{"compound": "PtPb₄ in contact with In₂AsP (001)", "method": "ML-r2SCAN meta-GGA", "γ_int [J/m²]": 0.6}
{"compound": "lead bismuth telluride Pb₃Bi₂Te₆", "space_group": "R3̄m", "system": "(101̄4) face", "method": "an ML model of the study of adsorption in HSE06+D4 (starting from r²SCAN+rVV10's structures)", "E_ads(H) from HSE06+D4 [eV]": 0.8}